These calculated values have been blurred a little, so none is exact

## monoclinic HfO2 (space group P21/c), single O vacancy adjacent to Ba at a site normally held by Hf
approximate HSE06 results
0/-1 thermodynamic level below the CBM: 0.87 eV

## monoclinic ZrO2, one Y atom in place of a host Zr atom and La substituting for Zr side by side
approximate HSE06 results
remark: the host may rearrange around La_Zr–Y_Zr(+2); the host may rearrange around La_Zr–Y_Zr(+1)
transition level below conduction band (+2/+1): 4.74 eV

## 4H-SiC, B occupying one C site and As occupying one Si site side by side
approximate HSE06 results
depth of the +1/0 level below the CBM: 3.13 eV

## zinc-blende GaAs, In substituting for Ga directly beside the V_Ga defect
approximate HSE06 results
remark: In_Ga–v_Ga can rearrange into a lower defect
distance of the -1/-2 level below the conduction band: 0.73 eV

## wurtzite AlN (space group P63mc), complex of Ca at an Al site and substitutional Zn on the Al sublattice
approximate HSE06 results
+1/0 level below the conduction band minimum: 5.43 eV

## c-Si, S at a Si site paired with S substituting for Si
approximate HSE06 results
depth of the +2/+1 level below the CBM: 0.67 eV

## 2H-WS2 (space group P63/mmc), empty S lattice site immediately neighbouring one C atom in place of a host S atom
approximate HSE06 results
0/-1 thermodynamic level below the CBM: 0.34 eV